Rough figures, taken from calculations and perturbed at random.

The table lists the approximate r2SCAN+rVV10 with HSE06 band edges conduction offset (film less substrate) for Pa-3 MgTe2(100) on Pbca HfO2(001) as about 0.5 eV.
With approximate r2SCAN+rVV10 with HSE06 band edges, the conduction offset (film less substrate) for rhombohedral Bi$_{2}$Se$_{3}$(0001) on a rock-salt MgO(100) substrate is -5.1 eV.
Here the conduction offset (film less substrate) for orthorhombic MgB$_{4}$(101) on an orthorhombic Ba$_{5}$Sb$_{4}$(001) substrate is given by approximate r2SCAN+rVV10 with HSE06 band edges as -0.09 eV.
What does approximate r2SCAN+rVV10 with HSE06 band edges give for the conduction offset (film less substrate) of cubic TbNiSb(110) on an orthorhombic YF$_{3}$(010) substrate (remark: 4f levels left out)? -2.43 eV.
Density functional theory with approximate r2SCAN+rVV10 with HSE06 band edges puts the conduction offset (film less substrate) for P42/mnm MgF2(100) on P3221 SiO2(01-11) at about -0.4 eV.
Based on approximate r2SCAN+rVV10 with HSE06 band edges, the conduction offset (film less substrate) for orthorhombic YCuS$_{2}$(001) on an orthorhombic InS(010) substrate is estimated at 1.05 eV.
When P63/mmc WS2(0001) on C2/m As2Te3(201) is treated with approximate r2SCAN+rVV10 with HSE06 band edges, the conduction offset (film less substrate) is 0.3 eV.
For P31c Si3N4(10-10) on R-3m NaTmS2(10-14) (remark: 4f levels left out), the conduction offset (film less substrate) expected from approximate r2SCAN+rVV10 with HSE06 band edges is about 2.5 eV.
The short answer is that the approximate r2SCAN+rVV10 with HSE06 band edges conduction offset (film less substrate) for orthorhombic SrBi$_{2}$Ta$_{2}$O$_{9}$(100) on an orthorhombic SrHfO$_{3}$(010) substrate is about -2.02 eV.
In the approximate r2SCAN+rVV10 with HSE06 band edges description of hexagonal MoS$_{2}$(0001) on a hexagonal SrIn$_{2}$P$_{2}$(0001) substrate, the conduction offset (film less substrate) is -0.03 eV.
Evaluating the conduction offset (film less substrate) for zinc-blende BeTe(110) on a cubic ZnGa$_{2}$O$_{4}$(110) substrate with approximate r2SCAN+rVV10 with HSE06 band edges gives 1.11 eV.
